Approximate values from a learned model.

Compound & Space group & Method & ε(0) \\
\hline
rubidium strontium mercury chloride (RbSrHgCl5) & P2 & ML-r2SCAN and r2SCAN+rVV10 & 7.7 \\
mercury zinc telluride (HgZn2Te3) & Pmc2_1 & ML-r2SCAN and r2SCAN+rVV10 & 12.7 \\
barium bismuth oxide (BaBi2O4) & Pnma & ML-HSE06 & 27.0 \\
NaIn(BF4)2 & P-3 & ML-r2SCAN & 10.3 \\